Estimates, from a fitted model

Columns: ML-estimated bulk modulus B [GPa]; ML-estimated thermal conductivity [W/(m K)]; ML-estimated highest phonon frequency [wavenumbers]; ML-estimated Debye temperature Θ_D [K]
Fe2Sb2Pt = 114 9 246 260
MnSn(DyO3)2 = 167 3.0 654 420
Na24Ge136 = 57 11 283 280
Au2Cr3C = 175 6.7 558 310
Rh2TeO5.64S0.36 = 104 3.6 885 340
Ca2ReCrO6 = 181 4.0 761 530
Co(BrO3)3 = 24.8 2.1 929 250
P63/mmc SeMoCr = 110 5.9 309 290
R-3m SnNi2Se4 = 71 2.8 250 230
K2Cu3Ge5O14 = 57 3.9 919 370
ZnHgS2 = 65 1.4 340 220
Ta2V3Si4 = 207 10 511 520
NdFeAsO0.89F0.11 = 97 3.1 468 320
P3_112 V6B5 = 258 62 806 920
Ni2Zr0.05Si0.95O4 = 199 6.6 895 660
LiH0.5Cl0.5 = 31.4 3.9 840 530
Ni3.04Al0.8712Ga0.0088Ta0.08 = 182 21 337 460
MnRh3 = 215 48 239 430
Nb2Al2O = 174 9 557 480
Sc4Bi2O9 = 117 3.0 764 430
NaV2Cd7O8 = 103 2.1 645 310
P63/mmc Re2O = 336 29 435 400
K4Fe2O5 = 48.5 2.5 654 320
HfV4PbO13 = 59 1.8 1004 310